ML estimates:

At the ML-r2SCAN+rVV10 level, DyH2(111) deposited on RuSi(110) shows a minimum distance across the interface d_min of 1.76 Å. At the ML-r2SCAN+rVV10 level, TiAl(110) deposited on Gd2BiO2(103) shows a minimum distance across the interface d_min of 1.92 Å. According to ML-r2SCAN+rVV10, TiN(100) deposited on hexagonal CdS(10-10) has a minimum distance across the interface d_min of 2.51 Å. According to ML-r2SCAN+rVV10, Ca3PN(110) deposited on WS2(0001) has a minimum distance across the interface d_min of 2.89 Å. According to ML-r2SCAN+rVV10, F-43m GaAs(110) on R-3m CdCN2(01-12) has a minimum distance across the interface d_min of 2.04 Å. According to ML-r2SCAN+rVV10, BaTe3(100) deposited on TaON(111) has a minimum distance across the interface d_min of 2.43 Å. At the ML-r2SCAN+rVV10 level, TaS2(0001) deposited on Ti5Al2C3(0001) shows a minimum distance across the interface d_min of 2.37 Å. At the ML-r2SCAN+rVV10 level, Cr2AlC(0001) deposited on TaAs(101) shows a minimum distance across the interface d_min of 2.32 Å.